ML estimates for known or invented materials (not simulated directly)

Ni2ScSn [P63/mmc], (11-28) surface
functional: ML-DFT (PBEsol)
electron work function: 3.88 eV

cubic Rh6VGa [Pm-3, no. 200]
functional: ML-r2SCAN meta-GGA
bulk elastic modulus: 257 GPa

a-SiO2 with a PdLu metal gate
functional: ML-r2SCAN meta-GGA
remark: a learned potential made the glass; this method failed a lab check
effective gate work function φm,eff: 3.47 eV

hexagonal K3Mn2H9 [P6_3/mmc, no. 194]
functional: ML-r2SCAN meta-GGA
effective mass of electrons: 4.3 m0

CoAs on 3C-SiC(001)
functional: ML-r2SCAN with HSE06 band edges
remark: this method failed a lab check
Ec − EF at the interface: 0.53 eV

a-HfO2 with a crystalline Au3WC4 metal gate
functional: ML-r2SCAN meta-GGA
remark: a learned potential made the glass
ideal work of separation with unrelaxed surfaces: 1.42 J/m^2

LiZnScSe3 [Cc]
functional: ML-r2SCAN meta-GGA
optical permittivity ε_opt: 6.40

trigonal LiGaAs(10-12) surface [P-3m1, no. 164]
functional: ML-r2SCAN meta-GGA
VBM depth below vacuum: 3.79 eV

tetragonal SrSc2SiO6(001) surface [P4/nmm, no. 129]
functional: ML-r2SCAN meta-GGA
VBM depth below vacuum: 4.36 eV

monoclinic LaAs2 (lanthanum diarsenide) [P2_1/c, no. 14], point defect Ge_{As}
functional: ML-r2SCAN+rVV10 with HSE06 band edges
remark: further charges may be stable
(−1/0) level relative to the valence band maximum: 0.12 eV

tetragonal PdAu2Zn3(102) surface [P4/mmm, no. 123]
functional: ML-r2SCAN meta-GGA
electron work function: 4.66 eV

Tl(0001)/rock salt-type NaCl(001) stack
functional: ML-r2SCAN+rVV10
remark: this method failed a lab check
interfacial cleavage energy: 0.26 J/m^2